Approximate values: calculated results with some random noise added.

With approximate r²SCAN, the segregation energy at the deepest site for Ru in the Al matrix (T = 750 K) is about -0.80 eV.
[approximate r²SCAN] The segregation energy at the deepest site for S in the Cu matrix (T = 800 K) is -1.04 eV.
The approximate r²SCAN data give the segregation energy at the deepest site for vanadium in Ru at 800 K as about -0.18 eV.
With exchange and correlation described by approximate r²SCAN, the segregation energy at the deepest site for In in the Ti matrix (T = 750 K) is about -0.4 eV.
Approximate r²SCAN predicts the segregation energy at the deepest site for Cl in the Rh matrix (T = 650 K) to be about -1.35 eV.
The approximate r²SCAN number for the segregation energy at the deepest site of Br in Ru at 500 K is -1.94 eV.
The approximate r²SCAN prediction for the segregation energy at the deepest site of Se in the W matrix (T = 800 K) is -2.54 eV.
Turning to Al in the Co matrix (T = 700 K), the approximate r²SCAN segregation energy at the deepest site amounts to -0.48 eV.
Entry for La in the Au matrix (T = 750 K): approximate r²SCAN segregation energy at the deepest site = -1.12 eV.
For Se in the Cu matrix (T = 800 K), the approximate r²SCAN segregation energy at the deepest site is -1.34 eV.
For a system consisting of Pd in Cu at 550 K, the approximate r²SCAN segregation energy at the deepest site is -0.10 eV.
The entry for W in the Al matrix (T = 500 K) records the approximate r²SCAN segregation energy at the deepest site as -0.7 eV.
